C2 La1 Sc1 in #62 | ML-r²SCAN | room-temperature resistivity: 112 μΩ cm
Ag2 Hf3 Mg4 Ni3 Zr6 in #99 | ML-r²SCAN | room-temperature resistivity: 42.6 μΩ cm